At the ML model of the study of adsorption in HSE06 (starting from r2SCAN's structures) level, the (20-1) CoRh2S4 surface [C2/m, No. 12] shows an E_ads of CO (HSE06) of -1.2 eV.
At the ML-r²SCAN level, a neutral Ru monovacancy in K2RuF6 [P42/mnm, No. 136] (ruthenium chemical potential at its upper limit) shows a formation energy E_f of 6.2 eV.
According to ML-r2SCAN+U, a neutral O monovacancy in Be2PTiO5 [P4/nmm, No. 129] (oxygen chemical potential at its upper limit) has a formation energy E_f of 5.6 eV.
According to ML-r2SCAN+rVV10, Cu15Si4 (100) deposited on NbC (100) (remark: this method failed a lab check) has an interface separation energy of 2.1 J/m².
According to ML-r2SCAN+rVV10, a-Si17.4Al12.8Zr5.3O64.5 (remark: a learned potential made the glass) has a dens. of 3.0 g cm⁻³.
According to ML-r2SCAN+rVV10, WFeBi2 [P3m1, No. 156] has a shear elastic modulus of 20 GPa.
According to ML-r²SCAN, a Eu contact to AlGaN2 (000-1) has an areal energy density of the interface of 0.0 J/m².
At the ML-r2SCAN+rVV10 with HSE06 band edges level, Ru (0001)/TiO2-terminated BaTiO3 (001) shows an n-type barrier height of 0.2 eV.
According to ML-r²SCAN, largely disordered LuNb on amorphous HfO2 (remark: a learned potential made the glass) has an unrelaxed work of separation of 4.3 J/m².
According to ML-r2SCAN+U, the (110) CaLaAlO4 surface [I4mm, No. 107] has an ionisation energy of 6.0 eV.
At the ML-r2SCAN+rVV10 level, CsCa4NdGe2Te10 [P21/m, No. 11] (temperature: 300) shows a direction-averaged phonon thermal conductivity of the isotopically pure crystal at 300 K from the Boltzmann transport equation with r2SCAN of 0.5 W/(m K).
According to ML-r²SCAN, Ta3VGe2 [P422] has a formation enthalpy of -0.4 eV atom⁻¹.
According to ML-r2SCAN+rVV10, a-Pb30.9Ga15.2O53.8 (remark: a learned potential made the glass) has a dens. of 7.4 g cm⁻³.
At the ML-r²SCAN level, the (111) ZrGeOs4 surface [F-43m, No. 216] shows a specific surface energy of 2.0 J/m².
According to ML-HSE06, a Ho-for-Zn substitution in Ca3Cu2Zn2As4 [P-3m1, No. 164] (remark: further charges may be stable; 4f levels left out) has an E(+/0) - E_VBM of 0.6 eV.
According to ML-r²SCAN, the (21-30) Mg3Zr6Ga9Ag2 surface [P63/mmc, No. 194] has a work function φ of 4.0 eV.